Machine-learning estimates:

ML-DFT (r2SCAN) predicts that La3Ir2Sb7 (No. 65) has a mean sound speed of 2.27 km/s.
ML-r2SCAN and HSE06 predicts that Y3CoGaS7 (No. 173) has a largest clamped film e31f of 0.42 C/m².
ML-DFT (r2SCAN) predicts that BeP3Ru3S4 (No. 14) has a widest phonon gap of 21 cm-1.
ML-DFT (r2SCAN) predicts that Re3N7 (No. 229) has an estimated band gap with spin-orbit coupling of 0.00 eV.
ML-r2SCAN+rVV10 shifted to the HSE06 gap predicts that Rb3Ag3P2 (No. 166) has an onset of direct absorption at 1 per μm of 2.06 eV.
ML-DFT (r2SCAN) gives Ta2PtPd (No. 139) an absorption of a small sphere in water (700 to 1350 nm) of 4.21 μm²/μm³.
ML-r2SCAN+rVV10 gives FeThTe (No. 129) a reflectance (dip in reflectance) of 38.6 %.
ML-DFT (r2SCAN) predicts that VNi5 (No. 65) has an elastic constant (C33) of 314 GPa.
ML-r2SCAN+rVV10 gives TlCu2GeF8 (No. 2) an estimated band gap with spin-orbit coupling of 0.06 eV.
ML-DFT (r2SCAN) predicts that Ni4Ag3Sc (No. 139) has a universal anisotropy index of 1.33.
ML-r2SCAN+U gives the (11-20) surface plane of Rh2(SO4)3 (rhodium sulfate) (No. 148) an estimated gap at face of 0.93 eV.
ML-r2SCAN+rVV10 predicts that FeBe15Sn16Sb16As16 (No. 1) has a lead of parallel spins over the best other order of -4 meV per magnetic atom.
ML-DFT (r2SCAN) predicts that Mg3Ge (No. 139) has a density of 3.05 g/cm³.
ML-r2SCAN+rVV10 predicts that Cu2AgGe3Te7 (No. 81) has a volume of 29.3 Å³ per atom.
ML-r2SCAN+U shifted to the HSE06 gap predicts that InNiIrO6 (No. 149) has an estimated onset above band gap of 0.098 eV.
ML-DFT (r2SCAN) predicts that Rh4GeAs3 (No. 6) has an interband ε2 (1 eV) of 18.2.